At the ML-r2SCAN meta-GGA level, cubic Sr4MgS5 (Fm-3m) shows an energy of formation of -2.25 eV per atom.
At the ML-r2SCAN+rVV10 level, melt-quenched amorphous Sb38S32Ti22Ga8 (remark: a learned potential made the glass) shows a density of 4.81 g/cm³.
At the ML-r2SCAN meta-GGA level, Ac6Sm4S5O10 (P2/m) shows an energy of formation of -3.39 eV per atom.
According to ML-r2SCAN meta-GGA, tetragonal LuIr2B2 (I4/mmm) has a shear modulus of 118 GPa.
According to ML-r2SCAN meta-GGA, monoclinic Sc2Al3Cu3O14 (Pm) has a plasma frequency of 0.80 eV.
According to an ML model of a dielectric-dependent hybrid+SOC, the β-Al0.5In0.5GaO3/β-AlGaO3 heterojunction, (−201) orientation, at the in-plane lattice constant of β-Al0.5In0.5GaO3 (remark: this method failed a lab check) has a hole barrier from the first layer into the second of 0.44 eV.
At the ML-r2SCAN meta-GGA level, the (0 0 1) surface of triclinic Y16Bi15RuO48 (P1) shows an ionization potential of 3.78 eV.
At the ML-r2SCAN meta-GGA level, orthorhombic SrIr2Sn3 (Pmc21) shows a plasma frequency of 3.23 eV.
According to ML-r2SCAN meta-GGA, monoclinic GaGe2P3 (Cc) (remark: without LO-TO splitting) has a top optical phonon of 398 cm⁻¹.
According to ML-r2SCAN+rVV10, the (0 1 0) surface of orthorhombic Ba3PdSe4 (Pmmm) has a surface energy of 0.54 J/m².
According to ML-r2SCAN meta-GGA, the (10-17) surface of Co2Ni5Pt2Se4S2 (R3m) has a work function of 5.01 eV.
According to ML-r2SCAN with HSE06's shift, melt-quenched amorphous HfO2–ZrO2–Y2O3 (48.6 mol% HfO2, 35.8 mol% ZrO2, 15.6 mol% Y2O3) (remark: a learned potential made the glass; this method failed a lab check) has a predicted Tauc gap of 5.30 eV.
According to ML-HSE06 hybrid DFT, monoclinic NiZrO4 (C2/m) has a hole mass of 2.27 m_e.
At the ML-r2SCAN+rVV10 with HSE06 band edges level, Pm-3m ScPt3(110) on I-42m Cu2HgGeS4(110) (remark: this method failed a lab check) shows an electron barrier of 0.38 eV.
At the ML-r2SCAN meta-GGA level, orthorhombic DyAsGe (Pnma) (remark: without LO-TO splitting) shows a top optical phonon of 228 cm⁻¹.
According to ML-r2SCAN meta-GGA, rhombohedral ZrMnCo4Zn2 (R-3m) has a bulk modulus of 142 GPa.
According to ML-r2SCAN meta-GGA, WY/a-Al2O3 (remark: a learned potential made the glass; this method failed a lab check) has an effective work function of 3.37 eV.
At the ML-r2SCAN+rVV10 with HSE06 band edges level, I4/mmm In(001) on Ibam SiS2(010) (remark: this method failed a lab check) shows an electron barrier of 0.87 eV.
At the ML-r2SCAN+rVV10 level, orthorhombic KZnPuTe3 (Cmcm) shows a static permittivity of 12.8.
At the ML-HSE06+SOC level, the Si0.5625Ge0.3125Sn0.125/GaAsSb (Sb content 25%) heterojunction, (001) orientation, at the in-plane lattice constant of Si (remark: this method failed a lab check) shows a hole barrier from the first layer into the second of -0.09 eV.
According to ML-r2SCAN+rVV10, melt-quenched amorphous SiO2-B2O3 (molar ratio 88.9:11.1) (remark: a learned potential made the glass) has a formation energy of -2.90 eV/atom.
At the ML-r2SCAN meta-GGA level, Pd dissolved in Ta at 850 K shows a free energy of segregation to grain boundaries of -0.51 eV.
At the ML-r2SCAN meta-GGA level, Co on a GaN(000-1) substrate shows an interface energy of 2.75 J/m².
At the ML-r2SCAN+U level, orthorhombic CuNiSnO4 (Imma) shows an energy of formation of -1.36 eV per atom.